Properties predicted by machine learning for known or invented materials (not first-principles results)

Q: What does ML-r2SCAN with HSE06 band edges give for H_O in monoclinic KTa2CdAuO8 (space group Cc, No. 9) (remark: further charges may be stable)?
A: The transition level above valence band (0/-1) is 2.6 eV.

Q: What does ML-hybrid DFT (HSE06) give for H_i in rhombohedral Ba6SnNb4O18 (space group R-3m, No. 166) (remark: further charges may be stable)?
A: The transition level above valence band (0/-1) is 4.3 eV.

Q: What does ML-hybrid DFT (HSE06) give for P_Se in orthorhombic Rb2Pd3Se4 (space group Fddd, No. 70) (remark: further charges may be stable)?
A: The transition level above valence band (0/-1) is 0.8 eV.

Task: estimate the ML-DD-RSH-CAM result for P_Ga in chalcopyrite Ga0.5Al0.5P (remark: further charges may be stable).
Answer: transition level above valence band (0/-1) 2.2 eV

Task: estimate the ML-hybrid DFT (HSE06) result for V_Te in monoclinic NaAlTe2 (space group C2, No. 5) (remark: further charges may be stable).
Answer: transition level above valence band (0/-1) 2.2 eV

Task: estimate the ML-hybrid DFT (HSE06) result for Sc_Ga in rhombohedral ordered Ga0.5Al1.5O3 (space group R-3, No. 148) (remark: further charges may be stable).
Answer: transition level above valence band (0/-1) 6.6 eV

Q: What does ML-r2SCAN with HSE06 band edges give for Cu_Zn in stannite-type CuZn2InSe4 (remark: further charges may be stable)?
A: The transition level above valence band (0/-1) is 0.5 eV.

Task: estimate the ML-hybrid DFT (HSE06) result for N on O's site in BaSn(PO4)2 (space group C2/m) (remark: further charges may be stable).
Answer: transition level above valence band (0/-1) 2.7 eV

Task: estimate the ML-r2SCAN+rVV10 with HSE06 band edges result for V_Ag in orthorhombic AgOsO3·H2O (space group Pnma, No. 62) (remark: further charges may be stable).
Answer: transition level above valence band (0/-1) 0.6 eV

Q: What does ML-hybrid DFT (HSE06) give for Sc_Si in monoclinic BaSc2Si2O8 (space group C2/c, No. 15) (remark: further charges may be stable)?
A: The transition level above valence band (0/-1) is 1.2 eV.

Task: estimate the ML-hybrid DFT (HSE06) result for C_O in monoclinic InSbO4 (space group P2_1/c, No. 14) (remark: further charges may be stable).
Answer: transition level above valence band (0/-1) 2.6 eV

Task: estimate the ML-r2SCAN with HSE06 band edges result for Li_Sr in rhombohedral SrZr4(PO4)6 (space group R-3, No. 148) (remark: further charges may be stable).
Answer: transition level above valence band (0/-1) 1.5 eV

Q: What does ML-DD-RSH-CAM give for N_Se in hexagonal La3CuSnSe7 (space group P6_3, No. 173) (remark: further charges may be stable)?
A: The transition level above valence band (0/-1) is 0.9 eV.

Q: What does ML-hybrid DFT (HSE06) give for N_S in tetragonal Li2MoS4 (space group P-42m, No. 111) (remark: further charges may be stable)?
A: The transition level above valence band (0/-1) is 1.2 eV.

Q: What does ML-hybrid DFT (HSE06) give for Li_Mg in monoclinic MgP2O6 (space group C2/c, No. 15) (remark: further charges may be stable)?
A: The transition level above valence band (0/-1) is 0.9 eV.

Task: estimate the ML-r2SCAN with HSE06 band edges result for Li_Be in monoclinic ordered BeSiAs0.5P1.5 (space group C2, No. 5) (remark: further charges may be stable).
Answer: transition level above valence band (0/-1) 0.1 eV

Q: What does ML-hybrid DFT (HSE06) give for Zr_Lu in rhombohedral Lu2(CN2)3 (space group R-3c, No. 167) (remark: further charges may be stable)?
A: The transition level above valence band (0/-1) is 4.3 eV.

Task: estimate the ML-hybrid DFT (HSE06) result for Li_Mg in tetragonal MgGa2SiN4 (space group I-42m, No. 121) (remark: further charges may be stable).
Answer: transition level above valence band (0/-1) 0.8 eV

Q: What does ML-hybrid DFT (HSE06) give for Ru_Sr in inverse perovskite Sr3GeO (space group Pnma, No. 62) (remark: further charges may be stable)?
A: The transition level above valence band (0/-1) is 0.3 eV.

Task: estimate the ML-r2SCAN with HSE06 band edges result for Mg_Be in cubic Be2C (space group Fm-3m, No. 225) (remark: further charges may be stable).
Answer: transition level above valence band (0/-1) 2.2 eV

Task: estimate the ML-r2SCAN+rVV10 with HSE06 band edges result for V_Mg in monoclinic Na6Hf3Mg5Hg2S16 (space group P2/m, No. 10) (remark: further charges may be stable).
Answer: transition level above valence band (0/-1) 0.4 eV

Q: What does ML-r2SCAN with HSE06 band edges give for Mg_Nd in trigonal NdAsO4 (space group P3_121, No. 152) (remark: further charges may be stable; 4f levels left out)?
A: The transition level above valence band (0/-1) is 1.6 eV.

Q: What does ML-hybrid DFT (HSE06) give for Sc_O in tetragonal As2O5 (remark: further charges may be stable)?
A: The transition level above valence band (0/-1) is 3.2 eV.

Q: What does ML-r2SCAN with HSE06 band edges give for W on Sn's site in Cu2BeSnSe4 (space group I-4) (remark: further charges may be stable)?
A: The transition level above valence band (0/-1) is 1.1 eV.